Q: What does ML-DFT-r2SCAN give for Zr7B3 in P21/m, #11?
A: The plasma frequency ωp is 2.12 eV.

Task: estimate the ML-r²SCAN+rVV10 result for La3Ti2Bi6 in C2/m, #12.
Answer: plasma frequency ωp 2.31 eV

Q: What does ML-r²SCAN, from the Fermi surface give for Zr4MnIr3 in I4/mmm, #139?
A: The mean plasma frequency is 4.04 eV.

Q: What does ML-DFT-r2SCAN give for Sr2Ru5Ge9 in Immm, #71?
A: The plasma frequency ωp is 1.54 eV.

Task: estimate the ML-DFT-r2SCAN result for Nb2Ir6B in Fm-3m, #225.
Answer: plasma frequency ωp 3.80 eV

Task: estimate the ML-DFT-r2SCAN result for ScW2B4 in Immm.
Answer: plasma frequency ωp 4.99 eV

Q: What does ML-DFT-r2SCAN give for La2CoCu3 in Pmm2?
A: The plasma frequency ωp is 2.93 eV.

Q: What does ML-DFT-r2SCAN give for LaCu2AlSi in P4/nmm, #129?
A: The plasma frequency ωp is 4.87 eV.